Rb2K3AuAs2 (P63/mmc), (0001) surface by ML-DFT (r2SCAN) → E_ad of O using r²SCAN 0.32 eV
In5ZnNi6 (201) (Cmmm) by an ML model of the study of adsorption in HSE06 (starting from r²SCAN's structures) → HSE06 adsorption energy of H -0.57 eV
Mo3Zr5O19 (100) (P-1) by ML-BEEF-vdW, on RPBE's structures → BEEF-vdW-computed energy of adsorption for OH 1.60 eV
FeSc (Pm-3m), (110) surface by an ML model of the study of adsorption in HSE06 (starting from r²SCAN's structures) → HSE06 adsorption energy of OH -2.08 eV
Pt4Ca (121) (I4/m) by ML-DFT (r2SCAN) → OOH adsorption energy using the regularized-restored SCAN (r²SCAN) functional 2.82 eV
Al14MnGe (111) (P2/m) by ML-RPBE → RPBE adsorption energy of N -1.00 eV
Zn3MgSr2P4 (02-21) (P-3m1) by an ML model of the study of adsorption in HSE06+D4 (starting from r²SCAN's structures) → hydrogen adsorption energy E_ads at the HSE06-D4 level 0.64 eV
Cr3Si (210) (Pm-3n) by ML-RPBE → RPBE adsorption energy of H -0.77 eV